Rough figures, taken from calculations and perturbed at random

[approximate HSE06] zinc-blende CdTe [F-43m], empty Cd lattice site adjacent to substitutional I on the Te site: E(+1/-1) − E_VBM = 0.14 eV
[approximate HSE06] α-quartz SiO2 [P3221], complex of the Al_Si substitutional defect and the N-on-O substitution at nearest-neighbour separation (remark: the host may rearrange around Al_Si–N_O(+2)): transition level above valence band (+2/+1) = 0.28 eV
[approximate HSE06] 4H-SiC, 1NN complex of a single C interstitial with C at an interstitial site: ε(+2/+1) − E_V = 0.29 eV
[approximate HSE06] θ-Al2O3, substitutional Hf on the Al site and the Hf_Al substitutional defect on neighbouring sites (remark: the host may rearrange around Hf_Al–Hf_Al(-1)): 0/-1 charge-state transition energy above the VBM = 5.69 eV
[approximate HSE06] beta-Ga2O3 [C2/m], first-neighbour pair formed by substitutional Be on the Ga site and a vacancy left by a missing Ga atom (remark: Be_Ga–v_Ga(-4) may not be converged; Be_Ga–v_Ga can rearrange into a lower defect): thermodynamic -3/-4 level above the valence band = 2.59 eV
[approximate HSE06] w-AlN, beryllium substituting for aluminum paired with the aluminum vacancy (remark: Be_Al–v_Al can rearrange into a lower defect): E(-1/-2) − E_VBM = 2.44 eV
[approximate HSE06] cubic ZnTe, vacant Te site paired with a missing Zn atom: transition level for 0/-2 relative to the VBM = 1.37 eV
[approximate HSE06] monoclinic HfO2, one Al atom in place of a host Hf atom and a single O vacancy on neighbouring sites: transition level above valence band (+1/0) = 4.42 eV
[approximate HSE06] silicon, first-neighbour pair formed by Se occupying one Si site and Pt occupying one Si site: thermodynamic +1/0 level above the valence band = 1.34 eV
[approximate HSE06] anatase TiO2, F_O-N_O complex (remark: F_O–N_O(+8) may not be converged; F_O–N_O(+6) has rearranged away from the named sites; F_O–N_O(+6) may not be converged): ε(+8/+6) − E_V = 1.05 eV
[approximate HSE06] cubic BN, Si atom occupying a B site beside a Si_B substitution: transition level for +2/+1 relative to the VBM = 4.01 eV
[approximate HSE06] rhombohedral LaAlO3, vacancy on the O sublattice adjacent to H at an interstitial site (remark: the atom fills the vacancy): energy of the +3/+1 transition above the valence band top = 2.01 eV